Every entry in this file is a machine-learned estimate of what the listed functional would return, not a calculated or measured result. Some random noise has been added.

For reference, the ML-estimated r²SCAN+rVV10 work of separation (relaxed, with the impurity staying on whichever surface gives the lower energy) for the Ir (001)/Ga₂O₃ (100) (β-gallia structure) boundary decorated with Ti at 8.5 atoms per nm² (remark: this method failed a lab check: a work of adhesion's change between two substrates) is 2.9 J m-2.
The ML-estimated r2SCAN meta-GGA value of the relaxed work of separation for the interface between Au (111) and Mo-terminated Mo₂B (001) (CuAl2 structure) containing an amount of O equivalent to 0.94 ML (remark: not checked against measurements) is about 0.2 J m-2.
In ML-estimated HSE06 hybrid DFT, the binding energy (positive = bound) for neutral pair from neutral constituents associated with W on Al's site next to interstitial Cu in zinc-blende AlAs (F-43m) is 1.2 eV.
We report the ML-estimated r2SCAN meta-GGA work of separation (relaxed separated slabs minus the joined interface, per unit area, with the impurity on its preferred side) for Al-terminated Ti₂AlC (0001) (211 MAX structure) coated with Zn (0001), with O at an areal density of 10.6 nm^-2 at the boundary (remark: not checked against measurements) as 0.1 J m-2.
For vanadium on Sn's site next to interstitial Pd in rutile SnO2 (P42/mnm), we find the ML-estimated HSE06 hybrid DFT pair binding energy (positive means attraction) for neutral defects to be 0.7 eV.
At the ML-estimated r2SCAN meta-GGA level, the solute segregation energy (energy with the dopant at its preferred interface site less that with it in the semiconductor) for a single Li interstitial at an interface site in the VPt₂ (relaxed from COD 1538092)/Si (110) stack (remark: an idealized interface) is -0.71 eV.
Next is the (Pd_{i} + Al_{Ge}) complex in zinc-blende SiGe (F-43m, No. 216, alloy with ordered site occupancy), where ML-estimated HSE06 hybrid DFT puts the binding energy (positive if they attract) (between neutral defects) at about 1.08 eV.
In this work, the interface segregation energy (referenced to the dopant inside the semiconductor, negative if the best interface site attracts it) for Cl at an interstitial site sitting between the Yb₃Si₅ (AlB2 type with ordered vacancies) film and the Ge (100) surface (remark: an idealized interface) at the ML-estimated r2SCAN meta-GGA level is about -3.4 eV.
For the silicon vacancy paired with a substitutional cadmium impurity at the germanium site in zincblende Si0.5Ge0.5 (F-43m, cubic, chemically ordered alloy), the ML-estimated HSE06 hybrid DFT binding energy (positive if they attract) (between neutral defects) is 2.1 eV.
Q: What is the ML-estimated HSE06 hybrid DFT binding energy of the complex (neutral pair from neutral constituents, positive if bound) for the complex formed by a Na interstitial and a Zr interstitial in zinc-blende Si0.5Ge0.5 (ordered arrangement of the alloy atoms)? A: 0.93 eV.
For reference, the ML-estimated HSE06 hybrid DFT Eb (neutral defects, > 0 is attractive) for Hf on the Ge site neighboring Sb on the Ge site (Hf_Ge–Sb_Ge) in zinc-blende Si0.5Ge0.5 (an ordered alloy) is 0.73 eV.
ML-estimated HSE06 hybrid DFT | the (N(O) + Au(i)) complex in θ-aluminum oxide | pairing energy (neutral defects, > 0 is attractive) | about 1.99 eV
The ML-estimated HSE06 hybrid DFT data give the total association energy (energy released when the vacancy and all dopants come together, all species neutral) for a cluster of three Bi substituted next to a vacancy in Ge as 4.76 eV.
With ML-estimated r2SCAN meta-GGA, the dopant segregation energy (best interface site relative to the semiconductor interior, negative if the interface is preferred) for the Sb_Si substitutional defect in the interfacial region of TiPt₃/Si (111) (remark: an idealized interface) is -1.16 eV.
Based on ML-estimated r2SCAN meta-GGA, the interfacial segregation energy for a single Sn atom replacing Ge at the Ge (111) face beneath a layer of Ru₂Si (remark: an idealized interface) is estimated at -0.43 eV.
We report the ML-estimated r²SCAN+rVV10 work of separation for an overlayer of Tl (0001) on W₂C (111) (ζ-Fe2N structure) with 8.8 atoms of N per square nanometre at the buried interface (remark: this method has passed no lab check, and failed one on pairs that react) as 1.18 J m-2.
